# Neural-network predictions for known or invented materials (not simulated directly)

Formula; Functional; Remark; n-type Schottky barrier height [eV]
PbF2(111) covered by NdZn(110), fit 2; ML-r²SCAN+rVV10 with HSE06 band edges; "this method failed a lab check; 4f levels left out"; 1.4
PbClF(001) covered by TaN(10-10) [P-6m2]; ML-r²SCAN+rVV10 with HSE06 band edges; this method failed a lab check; 1.9
Im-3m Fe(110) on Cmcm Gd3NbO7(010); ML-r²SCAN+rVV10 with HSE06 band edges; "this method failed a lab check; 4f levels left out"; 1.5
Cs2Se3(110) covered by β-W(111); ML-r²SCAN+rVV10 with HSE06 band edges; this method failed a lab check; 1.2